Values estimated by a neural network:

When orthorhombic Mg4TiFeSiPt [Amm2, no. 38] is calculated with ML-r2SCAN meta-GGA, the stiffness matrix element C66 is 53.4 GPa.
When Pd5ZnSe [Pnna] is calculated with ML-r2SCAN meta-GGA, the stiffness matrix element C66 is 55.8 GPa.
We ran ML-r2SCAN meta-GGA on monoclinic La2Fe2Ti2O [C2/m, no. 12] and found that its stiffness matrix element C66 is 34.8 GPa.
We ran ML-r²SCAN+U on orthorhombic Ca2CoAlO5 [Ima2, no. 46] and found that its stiffness matrix element C66 is 73.3 GPa.
We ran ML-r2SCAN meta-GGA on YPt6W [P4/mmm] and found that its stiffness matrix element C66 is 105.4 GPa.
When orthorhombic NiCuFLa [Pmmm, no. 47] is calculated with ML-r2SCAN meta-GGA, the stiffness matrix element C66 is 32.4 GPa.
When orthorhombic Y15Sc7Sb13S8 [Pmna, no. 53] is calculated with ML-r2SCAN meta-GGA, the stiffness matrix element C66 is 55.1 GPa.
We ran ML-r2SCAN meta-GGA on tetragonal Hf4NbIr3 [I4/mmm, no. 139] and found that its stiffness matrix element C66 is 78.3 GPa.
We ran ML-r2SCAN meta-GGA on tetragonal Ti2RhCu [I-4m2, no. 119] and found that its stiffness matrix element C66 is 77.6 GPa.
When tetragonal La4Sr4Ca5 [I4/m, no. 87] is calculated with ML-r2SCAN meta-GGA, the stiffness matrix element C66 is 11.0 GPa.
When Li5Ge6O18 [P1] is calculated with ML-r2SCAN meta-GGA, the stiffness matrix element C66 is 38.4 GPa.
When monoclinic Ag2AsLuO4 [P2/m, no. 10] is calculated with ML-r2SCAN meta-GGA, the stiffness matrix element C66 is 33.2 GPa.
We ran ML-r2SCAN meta-GGA on tetragonal Y27MnCo5Si2C3 [P-4m2, no. 115] and found that its stiffness matrix element C66 is 33.8 GPa.
When tetragonal SrPtTlGe2 [I4mm, no. 107] is calculated with ML-r2SCAN meta-GGA, the stiffness matrix element C66 is 28.5 GPa.
When tetragonal MnPa2MoO8 [I-4m2, no. 119] is calculated with ML-r²SCAN+U, the stiffness matrix element C66 is 54.6 GPa.
We ran ML-r2SCAN meta-GGA on tetragonal CaHf16Sc3Co20 [P4/mmm, no. 123] and found that its stiffness matrix element C66 is 79.5 GPa.
We ran ML-r2SCAN meta-GGA on tetragonal Ni4MgAl5 [P4/mmm, no. 123] and found that its stiffness matrix element C66 is 102.4 GPa.
We ran ML-r²SCAN+rVV10 on orthorhombic Sc6BeCu3O12 [Aea2, no. 41] and found that its stiffness matrix element C66 is 68.0 GPa.
When Ti5Mo3 [P4/mmm] is calculated with ML-r2SCAN meta-GGA, the stiffness matrix element C66 is 18.5 GPa.
We ran ML-r2SCAN meta-GGA on orthorhombic Ta4W3Pd [Pmmm, no. 47] and found that its stiffness matrix element C66 is 87.4 GPa.
We ran ML-r²SCAN+rVV10 on InZr3N5 [P-1] and found that its stiffness matrix element C66 is 94.3 GPa.
When monoclinic Mg5Sc35Pt24 [P2/m, no. 10] is calculated with ML-r2SCAN meta-GGA, the stiffness matrix element C66 is 44.8 GPa.
When orthorhombic ScIrPtCu [Pmmm, no. 47] is calculated with ML-r2SCAN meta-GGA, the stiffness matrix element C66 is 109.0 GPa.
When triclinic C13H9F2NO [P-1, no. 2] is calculated with ML-r²SCAN+rVV10, the stiffness matrix element C66 is 6.1 GPa.
We ran ML-r2SCAN meta-GGA on orthorhombic AlMg3As2 [Immm, no. 71] and found that its stiffness matrix element C66 is 28.6 GPa.
When orthorhombic PtYbAlS4 [Imma, no. 74] is calculated with ML-r2SCAN meta-GGA, the stiffness matrix element C66 is 22.6 GPa.
When tetragonal BaPd4In3 [P4/mmm, no. 123] is calculated with ML-r2SCAN meta-GGA, the stiffness matrix element C66 is 20.4 GPa.
When monoclinic Gd2MgIrO6 [P21/c, no. 14] is calculated with ML-r2SCAN meta-GGA, the stiffness matrix element C66 is 90.3 GPa.
We ran ML-r2SCAN meta-GGA on tetragonal Zr10IrAu5 [I422, no. 97] and found that its stiffness matrix element C66 is 33.0 GPa.
When orthorhombic La2AlSe [Cmcm, no. 63] is calculated with ML-r²SCAN+rVV10, the stiffness matrix element C66 is 28.1 GPa.
When Sc2AgZn [P4mm] is calculated with ML-r2SCAN meta-GGA, the stiffness matrix element C66 is 58.4 GPa.
We ran ML-r2SCAN meta-GGA on Pd3Au4Al7 [C2/m] and found that its stiffness matrix element C66 is 59.8 GPa.